Within ML-r2SCAN meta-GGA, amorphous C63B20N17 at 3.254 g/cm³ (remark: a learned potential made the glass) is found to have a static dielectric constant of 11.0.

Within ML-r2SCAN meta-GGA, BiNO3 (space group P2_13) is found to have a mean electron effective mass of 5.7 electron masses.

Within ML-r2SCAN+rVV10, Rb2GeAs2 (010) (space group Ibam) is found to have an ionization potential of 2.70 eV.

Within ML-HSE06 + spin-orbit coupling, the Hg0.1875Cd0.8125S0.875Se0.125/Hg0.5Zn0.5S0.9375Se0.0625 heterojunction, (001) orientation, at the in-plane lattice constant of ZnSe0.5625Te0.4375 (remark: this method failed a lab check) is found to have an electron barrier from the first layer into the second of -0.04 eV.